ML estimates for known or invented materials

Calculations on a F_S center in orthorhombic LaS2 (growth conditions giving the lowest defect formation energy) with ML-r2SCAN with HSE06 band edges (remark: further charges may be stable) yield a formation energy with Fermi level at valence band top (charge +1) of 0.63 eV. With ML-DFT-r2SCAN, we obtain for RbMg(CO3)F (#188) a mean longitudinal polar phonon of 45.7 meV.